Surrogate-model predictions

orthorhombic Nb2B3(010) with a monoclinic TaS3(10-1) overlayer / estimated r2SCAN+rVV10 / ideal work of separation 2.49 J/m2
P63/mmc Er(10-11) on I4/m Nb4N5(100) / estimated r2SCAN+rVV10 / ideal work of separation 3.81 J/m2
hexagonal YB2(10-11) with a tetragonal W5Si3(100) overlayer / estimated r2SCAN+rVV10 / ideal work of separation 2.76 J/m2
orthorhombic Cr3C(011) with a tetragonal TiGa3(001) overlayer / estimated r2SCAN+rVV10 / ideal work of separation 4.34 J/m2
Ca(001) on BaF2(111) (fluorite structure) / estimated r2SCAN+rVV10 (remark: this method failed a lab check: a work of adhesion's change between two substrates) / ideal work of separation 0.67 J/m2
rhombohedral TlBiS2(10-14) with a tetragonal YSi2(103) overlayer / estimated r2SCAN+rVV10 (remark: this method failed a lab check: work of separation) / ideal work of separation 0.77 J/m2
trigonal Ta2C(01-11) with a tetragonal Mo5Si3(101) overlayer / estimated r2SCAN+rVV10 / ideal work of separation 4.48 J/m2
Pnma Ca2Ge(100) on I41/a HfGeO4(103) / estimated r2SCAN+rVV10 / ideal work of separation 2.26 J/m2
trigonal CaMg2Sb2(10-11) with a hexagonal WS2(0001) overlayer / estimated r2SCAN+rVV10 / ideal work of separation 0.35 J/m2
orthorhombic Zn2SnO4(001) [spinel (100)] with a hexagonal BaAl2O4(0001) overlayer / estimated r2SCAN+rVV10 / ideal work of separation 2.17 J/m2
orthorhombic TiP2S6(100) with an orthorhombic MgGeN2(010) overlayer / estimated r2SCAN+rVV10 / ideal work of separation 0.43 J/m2
cubic SrZrO3(100) with an orthorhombic CuSbS2(001) overlayer / estimated r2SCAN+rVV10 / ideal work of separation 0.71 J/m2